# Estimates from a network trained on simulations for materials that may not exist (not first-principles results)

compound  space group  method  remark  result
glassy germanium-silicon-arsenic-selenium (7 at.% Ge, 43 at.% Si, 25 at.% As and 25 at.% Se)  -  ML-DFT-r2SCAN  a learned potential made the glass  static dielectric constant 11.6
Li2PbSiSe2S2  C2  ML-DFT-r2SCAN  without LO-TO splitting  top optical phonon 515 cm⁻¹
ZrTi3Ge4  R-3m, No. 166  ML-DFT-r2SCAN  -  shear modulus 61 GPa
YHfIn6  P4/mmm, No. 123  ML-DFT-r2SCAN  -  bulk modulus 72 GPa
Zr3TeIBr3Cl3  P3m1  ML-DFT-r2SCAN  -  electronic permittivity by r2SCAN 5.58
Zn5MnS6  C2/m, No. 12  ML-r2SCAN+rVV10  without LO-TO splitting  top optical phonon 330 cm⁻¹
La5Sc7Cu7Ag2Pd43  P-6m2, No. 187  ML-DFT-r2SCAN  -  energy of formation -0.62 eV per atom
amorphous Sb30Ga5S34Te31  -  an ML model of a learned potential  -  density 4.98 g/cm³
glassy Hf-Mg-Zr-O (cation ratio Hf:Mg:Zr = 54:30:16)  -  ML-r2SCAN+rVV10  a learned potential made the glass  formation energy -3.54 eV/atom
Fddd TiSi2(001) on P-4m2 HgCdTe2(001) [zincblende (100)]  -  ML-r2SCAN+rVV10 with HSE06 band edges  this method failed a lab check  electron barrier -0.29 eV
Zn0.4375Mg0.5625Te/In0.0625Ga0.9375As0.125Sb0.875 on CdTe(110)  -  ML-HSE06 + SOC  this method failed a lab check  hole barrier from the first layer into the second -1.17 eV
potassium tantalate/Ca0.5Pb0.5ZrO3 interface (substrate: GdScO3(001))  -  an ML model of a dielectric-dependent hybrid + SOC  this method failed a lab check  hole barrier from the first layer into the second -1.24 eV
Cmcm Sr3Sn2O7(100) on Ibam SiS2(010)  -  ML-r2SCAN+rVV10 with HSE06 band edges  -  valence offset (film less substrate) 1.60 eV
CoAuS2  P6_3/mmc, No. 194  ML-DFT-r2SCAN  -  bulk modulus 118 GPa
H dissolved in Ru at 600 K  -  ML-DFT-r2SCAN  -  free energy of segregation to grain boundaries -0.50 eV
C4H8CdCl2N8  P2_1/c, No. 14  ML-r2SCAN+rVV10  -  hole mass 5.6 m_e